Learned estimates of DFT results for real and hypothetical materials (not calculations)

- Y₂Sc₂ZnSn₂P₄ in No. 25: ML-r2SCAN predicted E_gap 0.00 eV
- Ni5RuPt5Zn in Pmmm: ML-r2SCAN predicted E_gap 0.00 eV
- RbSc2As2 in I4/mmm: ML-r2SCAN predicted E_gap 0.00 eV
- Np₂Sc₄SiS₅ in No. 12: ML-PBEsol predicted E_gap 0.00 eV
- BaVF7 in Pa-3: ML-r²SCAN+rVV10 predicted E_gap 3.22 eV
- Ga₁₇V₂O₄(PO₄)₁₁ in No. 1: ML-r²SCAN+U predicted E_gap 1.60 eV
- Sr₂CaHf₄MgO₁₂ in No. 4: ML-r²SCAN+rVV10 predicted E_gap 4.93 eV
- Y₉Co₆Si₁₅SnN in No. 218: ML-PBEsol predicted E_gap 0.00 eV
- CaHf₂Pt₃Sn₂Bi in No. 36: ML-r2SCAN predicted E_gap 0.00 eV
- AgTlPtF6 in P-31c: ML-r2SCAN predicted E_gap 2.33 eV
- SrLa₃In₄ in No. 44: ML-r²SCAN+rVV10 predicted E_gap 0.00 eV
- Rh₃Sc in No. 59: ML-r2SCAN predicted E_gap 0.00 eV
- BaIr₂O₅ in No. 7: ML-PBEsol predicted E_gap 0.00 eV
- Ca₅V₂O₁₀ in No. 29: ML-r²SCAN+U predicted E_gap 2.31 eV
- Ti15MnCo3Si2IrRh in P4/mmm: ML-r2SCAN predicted E_gap 0.00 eV
- PtMn2O6 in Pmna: ML-r²SCAN+rVV10 predicted E_gap 0.76 eV
- ZnTeS in No. 156: ML-r²SCAN+rVV10 predicted E_gap 0.00 eV
- HfMnB₃ in No. 63: ML-r2SCAN predicted E_gap 0.00 eV
- BaMn₂P₂ in No. 72: ML-r2SCAN predicted E_gap 0.70 eV
- Ga₄Te₃Se in No. 194: ML-r²SCAN+rVV10 predicted E_gap 0.71 eV
- NaLi2RhCl8 in P-1: ML-r²SCAN+rVV10 predicted E_gap 0.35 eV
- RuAu₅Ag₂ in No. 139: ML-r2SCAN predicted E_gap 0.00 eV
- InIrS in No. 31: ML-r2SCAN predicted E_gap 0.36 eV
- NdRu₂B₂C in No. 139: ML-r2SCAN (remark: 4f levels left out) predicted E_gap 0.00 eV